Rough figures, taken from calculations and perturbed at random.

The table lists the approximate r2SCAN with HSE06 band edges hole barrier for the interface between Ru$_3$Sb and Al$_2$O$_3$ (remark: a learned potential made the glass; doubtful) as about 4.1 eV.
Modelling a vacancy–H defect pair (V$_{Al}$–H$_{i}$) in α-Al$_2$O$_3$ (remark: v_Al can rearrange into a lower defect) with approximate r2SCAN, one finds that the binding energy (positive if they attract) (v_Al(-3) + H_i(+1) → v_Al–H_i(-2)) is about 2.6 eV.
The short answer is that the approximate HSE06 transition level above valence band (+2/0) for a F–H defect pair (F$_{S}$–H$_{i}$) in 2H-MoS$_2$ is about -0.4 eV.
The approximate r2SCAN+rVV10 prediction for the work of separation of InGaSb$_2$ (001) [zincblende (100)] covered by Ti$_3$InN (100) (remark: this method failed a lab check: work of separation) is about 2.15 J/m².
We consider a Ga–vacancy defect pair (Ga$_{Al}$–V$_{O}$) in alpha-Al$_2$O$_3$ (#167), for which the approximate HSE06 transition level below conduction band (+2/0) is about 5.19 eV.
The approximate r2SCAN functional places the metastable transition level above valence band (0/-1) for a vacancy–H defect pair (V$_{N}$–H$_{i}$) in β-Si$_3$N$_4$ (remark: the host may rearrange around v_N–H_i(0)) at 4.14 eV.
Evaluating the work of separation for Sr(001) on W-ended WC(0001) (tungsten carbide structure) with approximate r2SCAN+rVV10 gives about 1.95 J/m².
[approximate r2SCAN] The unrelaxed work of separation for Nb3Lu on amorphous Al2O3 (remark: a learned potential made the glass) is about 3.15 J/m².
Result for the NaTaO$_3$/SrSnO$_3$ heterojunction, coherently strained to (001)-oriented GdScO$_3$ (remark: this method failed a lab check: barrier for electrons), approximate dielectric-dependent hybrid with spin–orbit coupling level, electron barrier from the first layer into the second: about -0.3 eV.
The approximate r2SCAN functional places the free energy of segregation to grain boundaries for Al solute in Au at 700 K at about -0.51 eV.
The approximate r2SCAN binding energy (positive if they attract) (Ba_Hf(-1) + W_Hf(+2) → Ba_Hf–W_Hf(+1)) for a Ba–W defect pair (Ba$_{Hf}$–W$_{Hf}$) in monoclinic HfO$_2$ (#14) is about 0.7 eV.
Note on an oxygen divacancy (V$_{O}$–V$_{O}$) in monoclinic Ga$_2$O$_3$: metastable transition level above valence band (+2/+1) with approximate r2SCAN is about 2.59 eV.
Approximate HSE06 | an Al–F defect pair (Al$_{Hf}$–F$_{O}$) in ferroelectric orthorhombic HfO$_2$ | transition level above valence band (0/-2) | about 5.8 eV
The metastable transition level below conduction band (-1/-2) for Sc on Hf's site next to Sc on Hf's site in HfZrO4 (Pc, an ordered alloy), according to approximate HSE06, is 4.5 eV.
